{"formula": "Ca5CrFe2Se5S4", "sg": "I4mm", "case": "interstitial H, in the growth that favours it most", "xc": "ML-r2SCAN with HSE06 band edges", "remark": "further charges may be stable", "formation energy with Fermi level in mid gap [eV]": 1.35}
{"formula": "CuAu(001) (P4/mmm) contact to YScO3(001) (Pnma)", "xc": "ML-r2SCAN+rVV10 with HSE06 band edges", "remark": "this method failed a lab check", "electron barrier [eV]": 2.91}
{"formula": "SrTi0.75Sn0.25O3/KTaO3 heterojunction grown on Sr0.5Pb0.5Hf0.5Sn0.5O3(001)", "xc": "an ML model of a dielectric-dependent hybrid+SOC", "remark": "this method failed a lab check", "hole barrier from the first layer into the second [eV]": 0.13}
{"formula": "La6Ni2Ru", "sg": "P21/c", "xc": "ML-DFT (r2SCAN)", "estimated band gap [eV]": 0.00}